Learned estimates of DFT results for materials that may not exist.

(01$\bar{1}$2)-oriented CuHPO$_4$ surface [R$\bar{3}$], from the bulk band edges by ML-hybrid DFT (HSE06) => E$_{vac}$ − E$_{VBM}$ 9.1 eV
(100)-oriented Ra$_2$SiO$_4$ surface [Pnma], from the bulk band edges by ML-DFT (r2SCAN) => E$_{vac}$ − E$_{VBM}$ 4.8 eV
(001)-oriented MoBaO$_4$ surface [I4$_1$/a], from the bulk band edges by ML-DFT (r2SCAN) => E$_{vac}$ − E$_{VBM}$ 7.3 eV
(110)-oriented ZnCdO$_2$ surface [I$\bar{4}$2d], from the bulk band edges by ML-r²SCAN+rVV10 => E$_{vac}$ − E$_{VBM}$ 5.9 eV
(110)-oriented Ti$_3$Ca$_2$O$_8$ surface [C2/m], from the bulk band edges by ML-hybrid DFT (HSE06) => E$_{vac}$ − E$_{VBM}$ 7.2 eV
(100)-oriented MgCuErO$_3$ surface [P2$_1$/m], from the bulk band edges by ML-DFT (r2SCAN) (remark: 4f levels left out) => E$_{vac}$ − E$_{VBM}$ 4.6 eV
(001)-oriented MgSeO$_3$·2H$_2$O surface [P2$_1$/c], from the bulk band edges by ML-hybrid DFT (HSE06) => E$_{vac}$ − E$_{VBM}$ 8.0 eV
(001)-oriented Zn$_3$MgTe$_4$ surface [I$\bar{4}$2m], from the bulk band edges by ML-r²SCAN+rVV10 => E$_{vac}$ − E$_{VBM}$ 5.4 eV
(010)-oriented Cd$_3$Al$_2$Te$_4$S$_2$ surface [Cm], from the bulk band edges by ML-DFT (r2SCAN) => E$_{vac}$ − E$_{VBM}$ 5.6 eV
Li3BaMnSb3 [R-3], (10-14) surface, from the bulk band edges by ML-DFT (r2SCAN) => E$_{vac}$ − E$_{VBM}$ 3.7 eV
(001)-oriented C$_{12}$H$_{10}$Cl$_3$N$_2$Sb surface [P$\bar{1}$], from the bulk band edges by ML-r²SCAN+rVV10 => E$_{vac}$ − E$_{VBM}$ 5.8 eV
C31H34Co3O6P3 [P1], (10-2) surface, from the bulk band edges by ML-DFT (r2SCAN) => E$_{vac}$ − E$_{VBM}$ 4.9 eV
(10$\bar{2}$)-oriented AgCsPSe$_3$ surface [P2$_1$/c], from the bulk band edges by ML-hybrid DFT (HSE06) => E$_{vac}$ − E$_{VBM}$ 5.1 eV
(01$\bar{1}$3)-oriented MgCl$_2$ surface [P$\bar{3}$m1], from the bulk band edges by ML-r²SCAN+rVV10 => E$_{vac}$ − E$_{VBM}$ 8.6 eV
(010)-oriented VBaN$_2$ surface [Cmce], from the bulk band edges by ML-DFT (r2SCAN) => E$_{vac}$ − E$_{VBM}$ 1.8 eV
(110)-oriented AlTcBiO$_5$ surface [Pbam], from the bulk band edges by ML-r²SCAN+U => E$_{vac}$ − E$_{VBM}$ 5.0 eV
(11$\bar{1}$)-oriented SrSe$_6$F$_2$ surface [C2/m], from the bulk band edges by ML-hybrid DFT (HSE06) => E$_{vac}$ − E$_{VBM}$ 5.9 eV
(0001)-oriented SnCd$_4$Ge$_3$P$_6$N$_2$ surface [P3], from the bulk band edges by ML-r²SCAN+rVV10 => E$_{vac}$ − E$_{VBM}$ 4.6 eV
SrLaGaSnO6 [Pc], (11-3) surface, from the bulk band edges by ML-hybrid DFT (HSE06) => E$_{vac}$ − E$_{VBM}$ 7.4 eV
KGa2VO6 [C2/c], (11-1) surface, from the bulk band edges by ML-DFT (r2SCAN) => E$_{vac}$ − E$_{VBM}$ 7.1 eV
La3CuSbS7 [P63], (11-20) surface, from the bulk band edges by ML-hybrid DFT (HSE06) => E$_{vac}$ − E$_{VBM}$ 4.4 eV
(100)-oriented MgP$_2$ surface [Pna2$_1$], from the bulk band edges by ML-hybrid DFT (HSE06) => E$_{vac}$ − E$_{VBM}$ 5.0 eV
(102)-oriented CdNaAs surface [P4/nmm], from the bulk band edges by ML-hybrid DFT (HSE06) => E$_{vac}$ − E$_{VBM}$ 3.8 eV
(010)-oriented AuAgGeSe$_3$ surface [Cc], from the bulk band edges by ML-DFT (r2SCAN) => E$_{vac}$ − E$_{VBM}$ 5.7 eV